Estimates, from a fitted model

For each compound: ML-estimated highest optical mode frequency [THz]; ML-estimated thermal conductivity λ [W/m·K]
AuSbTe0.9Se0.1 is 5.11 0.9
Se8W is 9.58 1.5
NiPbTi [F-43m] is 6.93 6.2
GdO3 is 27.7 2.7
ZnCrO4 (zinc chromate) is 28.5 3.5
Nb2O9Sr3Zn is 24.7 2.1
As2MnS4 is 11.9 2.4
Rb4S3 is 9.60 0.8
K3FePtI6Br3 is 6.53 0.50
Ca9Co3Cr3Mn2O25 is 23.6 2.0
EuI3 is 4.33 1.0
F2 is 33.2 2.3
Sr2Fe0.35Ni0.65TeO6 is 22.6 2.7
Ca3Cl2Co2O5 is 19.5 3.2
EuOF (europium oxyfluoride) is 13.6 4.6
Br2CoH4O8 is 66.5 1.3